{"compound": "tetragonal AgAu2Sr5", "space_group": "P4/mbm", "method": "ML-r2SCAN meta-GGA", "interband part of Im ε(ω) at a photon energy of 0.5 eV": 64}
{"compound": "hexagonal In6Sr5", "space_group": "P-6m2", "method": "ML-r2SCAN meta-GGA", "interband part of Im ε(ω) at a photon energy of 5 eV": 3.81}
{"compound": "Ni(001) on NaCl(110) (rock salt structure)", "method": "ML-r2SCAN+rVV10", "interfacial distance [Å]": 2.31}
{"compound": "tetragonal BrGdO", "space_group": "P4/nmm", "method": "ML-r2SCAN+rVV10", "maximum phonon gap [cm⁻¹]": 95}
{"compound": "orthorhombic GaLa3Ru3", "space_group": "Cmcm", "method": "ML-r2SCAN meta-GGA", "universal elastic anisotropy (A_U)": 1.65}
{"compound": "monoclinic BiK3O6Sc2", "space_group": "C2/m", "method": "ML-r2SCAN shifted to the HSE06 gap", "Abbe number V_d": 23.4}
{"compound": "tetragonal Al4GePd", "space_group": "P4/mmm", "method": "ML-r2SCAN meta-GGA", "estimated fundamental gap including spin–orbit effects [eV]": 0.00}
{"compound": "triclinic Al3CuSe5", "space_group": "P1", "method": "ML-r2SCAN meta-GGA", "ε_ion": 2.28}